# Estimates from a network trained on simulations for materials that may not exist (not first-principles results)

According to ML-r2SCAN+rVV10, Au2SeS4 [No. 11] (remark: without LO-TO splitting) has a highest optical phonon frequency at Γ of 444 cm-1. At the ML-r²SCAN level, Y2CrSnGeS7 [No. 173] (remark: without LO-TO splitting) shows a highest optical phonon frequency at Γ of 379 cm-1. According to ML-r²SCAN, Na11ZrSb5 [No. 148] (remark: without LO-TO splitting) has a highest optical phonon frequency at Γ of 229 cm-1. At the ML-r²SCAN level, Ce3Sb2N2 [C2/m] (remark: without LO-TO splitting) shows a highest optical phonon frequency at Γ of 541 cm-1. At the ML-r2SCAN+U level, SrCu2B3NO9 [No. 44] (remark: without LO-TO splitting) shows a highest optical phonon frequency at Γ of 1634 cm-1. At the ML-r²SCAN level, BaMgSrS3 [Pm] (remark: without LO-TO splitting) shows a highest optical phonon frequency at Γ of 366 cm-1. At the ML-r²SCAN level, Mn7Zn6Cu3 [I4/mmm] (remark: without LO-TO splitting) shows a highest optical phonon frequency at Γ of 252 cm-1. At the ML-r²SCAN level, TlOs(SO4)2 [C2/m] (remark: without LO-TO splitting) shows a highest optical phonon frequency at Γ of 1261 cm-1. According to ML-r²SCAN, Sc5Pd4Ge6 [Immm] (remark: without LO-TO splitting) has a highest optical phonon frequency at Γ of 289 cm-1. According to ML-PBEsol+U, MgNiTi2O6 [No. 146] (remark: without LO-TO splitting) has a highest optical phonon frequency at Γ of 712 cm-1. According to ML-r²SCAN, Sr2MnZrO6 [No. 225] (remark: without LO-TO splitting) has a highest optical phonon frequency at Γ of 833 cm-1. According to ML-r²SCAN, BiGaO3 [Pmc21] (remark: without LO-TO splitting) has a highest optical phonon frequency at Γ of 688 cm-1.